Q: What does ML-HSE06 give for ZnFeGa4Se8 [C2/m, #12]?
A: The electronic polarizability is 52.4 Å³ per formula unit.